Estimates, from a fitted model

ML-estimated average atomic volume [Å³]:
Cs4Ge2Zr is 43.3
CuF10O12 is 13.68
Mo3O12P3Pb is 13.18
NaSe2Zr is 22.4
Na2.97Rb0.03TeF is 21.3
Ni5Pt3Tb2 is 15.37
Sr2MgP2 is 26.8
AlGa3 is 18.62
Au13Sr (Fm-3c) is 18.42
B4CoF3HgO6 (P21/c) is 10.59
KN5O5 is 13.63
La5O7RbS5Zr2 is 19.43
B2Hg3La2S12Sc2 is 21.5
RbRuC2 is 22.1
Sr2CoO2Cu1.782Mn0.198S2 is 15.72
I2OSn2 is 30.9